Estimated by a model fitted to DFT

HfO2 [Pca21], Al on Hf's site next to Nb on Hf's site by ML-HSE06 (remark: shallow levels aren't counted) -> transition level above valence band (0/-1) 4.12 eV
beta-SiC, pair made of gallium on the carbon site and a vanadium interstitial by surrogate HSE06 (remark: shallow levels aren't counted) -> transition level above valence band (+1/0) 1.89 eV